These calculated values have been blurred a little, so none is exact

ordered Hf0.5Zr0.5O2 (Pc, no. 7), strontium–yttrium defect pair (Sr_Hf–Y_Hf), long-range-ordered alloy by approximate HSE (remark: the host may rearrange around Sr_Hf–Y_Hf(+1)) → transition level above valence band (+1/0) 0.56 eV
θ-Al2O3, vacancy-assisted diffusion of substitutional beryllium on aluminum sites, charge state -4 by approximate r²SCAN (remark: The guest and the vacancy have formal charges of one sign, so they may repel, and be kept together only by the definition) → migration barrier (along [0 1 0]) 1.97 eV
baddeleyite-type HfO2, yttrium–lithium defect pair (Y_Hf–Li_i) by approximate HSE → binding energy (positive if they attract) (between neutral defects) 5.51 eV
α-GaN, carbon–lithium defect pair (C_N–Li_Ga) by approximate HSE (remark: C_N–Li_Ga(+3) can rearrange into a lower defect; C_N–Li_Ga can rearrange into a lower defect; the host may rearrange around C_N(+3)) → binding energy (positive if they attract) (C_N(+3) + Li_Ga(0) → C_N–Li_Ga(+3)) 5.69 eV